At the ML-r2SCAN+rVV10 level, the (01-12) surface of Hg5Se4S (space group P3m1) shows an electron work function of 5.32 eV.